| Crystal | Theory | Remark | Work of separation [J/m2] |
|---|---|---|---|
| double-layer In₂Se₅ | ML-r²SCAN+rVV10 | this method failed a lab check | 0.317 |
| double-layer Nb₃WSe₈ | ML-r²SCAN+rVV10 | this method failed a lab check | 0.371 |
| double-layer InPd | ML-r²SCAN+rVV10 | this method failed a lab check | 0.501 |
| double-layer KC₂H₃O₃ | ML-r²SCAN+rVV10 | this method failed a lab check | 0.223 |